Surrogate-model predictions

wurtzite ZnO [P63mc], complex of K replacing a Zn atom and interstitial Ni / ML-predicted HSE06 (remark: shallow levels aren't counted) / ε(+1/0) above the valence band maximum 1.6 eV
2H-MoS2, Na_Mo substitution beside a Ge atom occupying a Mo site / ML-predicted HSE06 (remark: shallow levels aren't counted) / transition level above valence band (0/-1) 0.02 eV
C [Fd-3m], nearest-neighbour pair of the Si_C substitutional defect and Zn occupying one C site / surrogate HSE06 (remark: shallow levels aren't counted) / thermodynamic +1/0 level above the valence band 0.11 eV
zinc-blende CdTe, vacancy left by a missing Te atom as a nearest neighbour of substitutional Sr on the Cd site / surrogate HSE06 (remark: shallow levels aren't counted) / +2/0 thermodynamic level (from VBM) 1.04 eV
zircon, ZrSiO4, tantalum in place of one silicon atom next to an extra, interstitial carbon atom / ML-HSE06 (remark: shallow levels aren't counted) / ε(-2/-3) referenced to the valence band edge 6.23 eV
ZB InP, 1NN complex of a vacancy left by a missing P atom with one C atom in an interstitial position / ML-predicted HSE06 (remark: shallow levels aren't counted) / 0/-1 level, VBM-referenced 1.15 eV
TaN [P-6m2], Pd_N + V_N complex, WC-type / ML-estimated r2SCAN / migration energy 4.8 eV
CaF2 [Fm-3m], nearest-neighbour pair of interstitial K and one Nb atom in place of a host Ca atom / estimated HSE06 / fixed-charge binding energy (q = +1) 0.41 eV
zinc-blende GaSb, extra, interstitial Cu atom next to an extra, interstitial H atom / ML-predicted HSE06 / fixed-charge binding energy (q = 0) 0.69 eV
β-Ga2O3 [C2/m], C_O-Mo_Ga complex / ML-HSE06 / fixed-charge binding energy for C_O(0) + Mo_Ga(+1) → C_O–Mo_Ga(+1) 0.66 eV
monoclinic HfO2, B_Hf-V_O complex / estimated HSE06 (remark: shallow levels aren't counted) / 0/-1 level, VBM-referenced 4.39 eV
4H-SiC [P63mc], Be_Si-Ga_C complex / ML-predicted HSE06 / pair binding energy (Be_Si(-2) + Ga_C(0) → Be_Si–Ga_C(-2)) 1.15 eV
GaP, Mn interstitial in charge state +2, zinc-blende / ML-r2SCAN / migration enthalpy 0.9 eV
InGaZnO4 [P2/m], Ca on In's site next to Na on In's site, an ordered alloy / estimated HSE06 / reaction energy gain for Ca_In(-1) + Na_In(0) → Ca_In–Na_In(-1) 0.39 eV
c-In2O3, complex of bromine substituting for oxygen and a zirconium atom occupying an indium site / ML-estimated HSE06 / complex binding energy, Br_O(+3) + Zr_In(+1) → Br_O–Zr_In(+4) -1.04 eV
monoclinic ZrO2 [P21/c], antimony on the zirconium site next to scandium replacing a zirconium atom / ML-predicted HSE06 / neutral binding energy 3.55 eV